Estimated by a model fitted to DFT

[ML-HSE06] c-Si, P substituting for Si immediately neighbouring an extra Si atom between lattice sites: defect-pair binding energy for P_Si(+1) + Si_i(-1) + e⁻ → P_Si–Si_i(-1) = 1.51 eV
[ML-estimated HSE06] zinc-blende ZnS, first-neighbour pair formed by the W-on-Zn substitution and Be occupying one Zn site (remark: shallow levels aren't counted): 0/-1 level relative to the VBM = 3.02 eV
[ML-HSE06] wurtzite AlN, substitutional Mn on the Al sublattice paired with a V_Al vacancy (remark: shallow levels aren't counted): thermodynamic -1/-2 level above the valence band = 2.49 eV
[ML-predicted HSE06] HfSiO4 in I41/amd, Fe substituting for Si paired with Zn at a site normally held by Si at nearest-neighbour distance (remark: shallow levels aren't counted): location of ε(0/-1) above the valence band edge = 1.44 eV
[ML-HSE06] fluorite CeO2, Cd_Ce-Y_Ce pair: neutral complex dissociation energy = 0.88 eV
[ML-estimated HSE06] α-quartz SiO2, nearest-neighbor pair of a Cu interstitial and a Mg_Si substitution: binding energy (positive if they attract) (Fermi level at the conduction band's bottom) = -0.39 eV
[ML-HSE06] zincite (ZnO), Ga at a Zn site next to a N_i interstitial: binding energy associated with Ga_Zn(+1) + N_i(+1) → Ga_Zn–N_i(+2) = -0.6 eV
[ML-HSE06] CuAu-I ordered InGaAs2 in P-4m2, Ti occupying one Ga site adjacent to the C_As substitutional defect, an ordered alloy: binding energy evaluated at the valence band's top = 0.41 eV
[surrogate HSE06] HfZrO4 in Pc, Ti substituting for Zr adjacent to H at an interstitial site, an ordered alloy: binding energy of the complex formed via Ti_Zr(+1) + H_i(+1) → Ti_Zr–H_i(+2) = 0.13 eV
[ML-predicted HSE06] germanium, extra F atom between lattice sites immediately neighbouring one N atom in an interstitial position: pair binding energy for a Fermi level at mid-gap = 1.22 eV
[ML-estimated HSE06] α-Al2O3 in R-3c, S on O's site next to a vacancy of Al (remark: shallow levels aren't counted): ε(-1/-3) referenced to the valence band edge = 3.42 eV
[estimated HSE06] fluorite CaF2, Ti at a site normally held by Ca with one Nb atom in place of a host Ca atom as its nearest neighbour (remark: shallow levels aren't counted): E_C − ε(+2/+1) = 3.55 eV